Surrogate-model predictions

* bixbyite yttrium sesquioxide [Ia-3], diffusion of O-site P via O vacancies, -1 charge state: ML-estimated r²SCAN migration barrier 2.83 eV
* fluorite-type nickel disilicide [Fm-3m], F diffusing interstitially: surrogate r²SCAN migration barrier 0.73 eV